Estimated by a model fitted to DFT

compound & theory & ideal work of separation (W_sep) [J m-2] \\
\hline
PtF₄(110) [Fdd2] on SrMoO₄(101) [I4₁/a] & estimated r2SCAN+rVV10 & 0.8 \\
Ti(101̄1) [P6₃/mmc] on Ti₂GaC(0001) [P6₃/mmc] & estimated r2SCAN+rVV10 & 4.2 \\